Machine-learning estimates, not calculations

| Compound | Symmetry | System | Functional | Remark | Result |
|---|---|---|---|---|---|
| rutile (TiO2) | - | Ga on Ti's site next to Sc on Ti's site | estimated HSE06 | shallow levels aren't counted | E_C − ε(+1/0) 3.11 eV |
| 4H-SiC | - | Ti at a Si site next to Ti replacing a Si atom | ML-HSE06 | shallow levels aren't counted | transition level below conduction band (0/-1) 0.29 eV |
| monoclinic HfO2 | - | Ag_Hf-Mg_Hf complex | surrogate HSE06 | shallow levels aren't counted | ε(-2/-3) measured down from the conduction band edge 3.97 eV |
| cubic Sc2O3 | - | Ag on Sc's site next to Zr on Sc's site | ML-HSE06 | shallow levels aren't counted | distance of the -1/-3 level below the conduction band 0.09 eV |
| B4 ZnO | - | As_O-Cl_O complex | ML-predicted HSE06 | shallow levels aren't counted | +2/+1 thermodynamic level below the CBM 1.95 eV |
| beta-Si3N4 | P63/m | complex of Re at a Si site and a Si_i interstitial | ML-predicted HSE06 | shallow levels aren't counted | E_C − ε(0/-1) 2.09 eV |
| diamond cubic Si | - | one Ag atom in place of a host Si atom with substitutional Ge on the Si site as its nearest neighbour | surrogate HSE06 | shallow levels aren't counted | +1/0 level below the conduction band minimum 0.95 eV |
| monoclinic ZrO2 | - | Si occupying one O site as a nearest neighbour of the I_O substitutional defect | ML-HSE06 | shallow levels aren't counted | CBM-referenced depth of ε(+7/+5) 3.08 eV |
| hafnon, HfSiO4 | - | As_Si-Be_Hf pair | ML-estimated HSE06 | shallow levels aren't counted | transition level below conduction band (0/-1) 6.27 eV |
| HfZrO4 | Pc | complex of the Zr vacancy and Zr at a site normally held by O at nearest-neighbour separation, an ordered alloy | ML-HSE06 | shallow levels aren't counted | -4/-5 level below the conduction band minimum 0.18 eV |
| zinc-blende SiGe | F-43m | S at a site normally held by Ge adjacent to a single C atom replacing Si, an ordered alloy | estimated HSE06 | shallow levels aren't counted | transition level below conduction band (+1/0) 0.58 eV |
| hexagonal GaN | - | nearest-neighbour configuration of Zr substituting for Ga and the Cd-on-Ga substitution | ML-HSE06 | shallow levels aren't counted | +1/0 thermodynamic level below the CBM 3.13 eV |